Predictions of a model fitted to DFT for possibly hypothetical materials:

Calculations on the (100) facet of titanium tin fluoride (TiSnF₆) (P1, triclinic) with ML-r²SCAN yield a surface energy σ of 0.2 J m⁻².
With ML-r²SCAN, we obtain for calcium cerium telluride (Ca₂CeTe) (P6̄m2, hexagonal) a ħω_p of 1.4 eV.